Properties predicted by machine learning for known or invented materials (not first-principles results):

Y2SnAs (Cmcm, No. 63) by ML-r²SCAN+rVV10 => Young's modulus 113 GPa